Estimates for ideal, clean interfaces

tetragonal Pt2Si (101)/orthorhombic SrIn2O4 (001) by ML-predicted r2SCAN+rVV10 (remark: this method failed a lab check: work of separation) → work of separation per unit area 1.5 J/m²
tetragonal ZrSiS (001)/orthorhombic ScGe (001) by ML-predicted r2SCAN+rVV10 → work of separation per unit area 1 J/m²
tetragonal BaNb4O6 (001)/cubic YPd3 (100) by ML-predicted r2SCAN+rVV10 → work of separation per unit area 2.4 J/m²
tetragonal YSi2 (101)/cubic Al (110) by ML-predicted r2SCAN+rVV10 → work of separation per unit area 1.8 J/m²
tetragonal Ba2PbO4 (110)/TiO2 (110) [P42/mnm] by ML-predicted r2SCAN+rVV10 → work of separation per unit area 1.6 J/m²
Cmcm ZrGe2(010) on Pnnm In4Se3(010) by ML-predicted r2SCAN+rVV10 (remark: this method failed a lab check: work of separation) → work of separation per unit area 0.8 J/m²
I4/mmm Ba2PbO4(001) on P-43m Cu3TaTe4(100) by ML-predicted r2SCAN+rVV10 → work of separation per unit area 0.8 J/m²
orthorhombic Co2Si (100)/cubic Ba3SnO (110) by ML-predicted r2SCAN+rVV10 → work of separation per unit area 1.6 J/m²